ML-r²SCAN predicts that the (115) surface plane of tetragonal LaScCo4B4 (lanthanum scandium cobalt boride) in P4/mmm, no. 123 has a surface energy γ of 2.08 J/m^2. ML-r²SCAN gives tetragonal intermetallic ZrNb6Bi(111) surface in P4/mmm, no. 123 a surface energy γ of 1.87 J/m^2.